Predictions of a model fitted to DFT for materials that may not exist.

When Tl2ScPuS4 in P21/c is calculated with ML-HSE06 hybrid DFT, the high-frequency dielectric constant is 7.05.